Throughout this document, values are a machine-learned model's estimates of what the named functional would produce, not calculations or measurements. Some random noise has been added.

Checked the ML-predicted r2SCAN interface segregation energy (referenced to the dopant inside the semiconductor, negative if the best interface site attracts it) for one Sn atom in place of a host Si atom at the plane of contact between Na and Si(001) (remark: an idealized interface) and got about -0.9 eV.
Within ML-predicted r2SCAN, the segregation energy for Te occupying one Si site sitting between the V3Si film and the SiGe(110) surface (remark: an idealized interface) comes to about -2.3 eV.
The ML-predicted r2SCAN energy of segregation (dopant at the optimal interface site minus dopant in the semiconductor) for C occupying one Si site at the CoSi2/Si(110) interface (remark: an idealized interface) is 0.0 eV.
Here the energy of segregation (dopant at the optimal interface site minus dopant in the semiconductor) for a substitutional Sn atom sitting between the Ta5Si3 (relaxed from COD 1528331) film and the Si(111) surface (remark: an idealized interface) is given by ML-predicted r2SCAN as -0.2 eV.
The interface segregation energy (lowest-energy interface site minus semiconductor bulk site) for an interstitial Pd atom at the interface that Si(001) forms with Pd (remark: an idealized interface), according to ML-predicted r2SCAN, is -1.80 eV.
Based on ML-predicted r2SCAN, the segregation energy (final minus initial energy as the dopant leaves the semiconductor interior for the best interface site) for amorphous Ti0.6Zn0.4O1.6 on SiGe(001) with P on a host lattice site at the interface (remark: an idealized interface; a learned potential made the glass) is estimated at about -0.6 eV.
The predicted dopant segregation energy (best interface site relative to the semiconductor interior, negative if the interface is preferred) for Pd2Si on SiGe(110) with substitutional Mg at the interface (remark: an idealized interface), using ML-predicted r2SCAN, is -2.4 eV.
For the amorphous Al0.8Y0.2O1.5/Ge(001) interface with Sc at an interstitial site (remark: an idealized interface; a learned potential made the glass), the interfacial segregation energy expected from ML-predicted r2SCAN is -3.8 eV.
Result for an interstitial Nb atom at the junction of amorphous Zr0.7La0.3O1.85 and Si(001) (remark: an idealized interface; a learned potential made the glass), ML-predicted r2SCAN level, dopant segregation energy: 0.32 eV.
Result for substitutional Te at the interface of V2B3 on Si(001) (remark: an idealized interface), ML-predicted r2SCAN level, minimum segregation energy (interface minus semiconductor interior, at the most favourable site): -1.9 eV.
ML-predicted r2SCAN energy of segregation (dopant at the optimal interface site minus dopant in the semiconductor) for In on the Si sublattice in the interfacial region of Rh2Ge/SiGe(001) (remark: an idealized interface): -1.0 eV.
ML-predicted r2SCAN best-site segregation energy for an interstitial Pd atom placed at the NiSi-on-Ge(110) interface (remark: an idealized interface): -1.9 eV.
